Y4AuReO in I4mm; ML-r2SCAN; interband contribution to ε2 at 3 eV: 10.3
CrCoRhAl in #216; ML-r2SCAN; longitudinal elastic wave velocity (vl): 6.34 km/s
AgScO2 in #166; ML-r2SCAN; stiffness matrix element C13: 81 GPa
MgTiCo4 in #216; ML-r2SCAN; volume-specific absorption cross-section σ_abs/V of a small sphere in H₂O (400–700 nm): 13.3 μm²/μm³
ordered Sr0.25Ca0.75SnO3 in #6; ML-r2SCAN; lower limit of lattice thermal conductivity: 1.52 W m⁻¹ K⁻¹
orthorhombic W2C (010)/tetragonal Zr2Ni (110) interface; ML-r2SCAN+rVV10; minimum interfacial distance: 2.12 Å
V5BN4 in #87; ML-r2SCAN; smallest principal Drude plasma energy ħω_p: 3.08 eV
CaGe3TeSe2O16 in Pbcn; ML-r2SCAN; predicted minimum direct band gap: 2.82 eV